# Properties predicted by machine learning

Within an ML model of a dielectric-dependent hybrid+SOC, Y0.5Bi0.5InO3/KTaO3 on SrSnO3(001) (remark: this method failed a lab check) is found to have a conduction band offset (KTaO3 relative to Y0.5Bi0.5InO3) of -1.20 eV.